Crystal, Space group, Functional, Vibrational free energy at 50 K [meV atom⁻¹]
Sr2TeIrRhO9, P312, ML-r2SCAN meta-GGA, 65.4
NiBiO3, P21/c, ML-r2SCAN meta-GGA, 55.6
Rb6Si2Ag6Ge3S16, P-1, ML-r2SCAN meta-GGA, 32.5
KMgCl3, P63/mmc, ML-r2SCAN+rVV10, 28.9
Zr2Sc2Sn2CS, P3, ML-r2SCAN meta-GGA, 40.4
Ca2ZnCdSi2Sb2O13, C2/c, ML-r2SCAN meta-GGA, 75.2
CaPt2Ge2, I4/mmm, ML-r2SCAN meta-GGA, 23.7
AuH, Pnma, ML-r2SCAN+rVV10, 104.2
YCuMnSe3, P212121, ML-r2SCAN meta-GGA, 24.0
C3H7NO4, Pna21, ML-r2SCAN+rVV10, 208.4
ZrCu2Mg, Fm-3m, ML-r2SCAN meta-GGA, 31.1
SrCu2Cl8, I-4, ML-r2SCAN meta-GGA, 29.9